Estimates for ideal, clean interfaces

| crystal | theory | remark | work of separation W_sep [J/m^2] |
|---|---|---|---|
| CoAl (110) on RhSi (001) | ML-estimated r2SCAN+rVV10 | this method has passed no lab check, and failed one on pairs that react | 3.5 |
| TaGe2 (0001)/Sc3InN (110) stack | ML-estimated r2SCAN+rVV10 | - | 2.3 |
| Ti (0001) on WO3 (001) | ML-estimated r2SCAN+rVV10 | this method failed a lab check: a work of adhesion's change between two substrates | 3.8 |
| HfSiS (001)/K3AuO (110) stack | ML-estimated r2SCAN+rVV10 | this method failed a lab check: work of separation | 0.3 |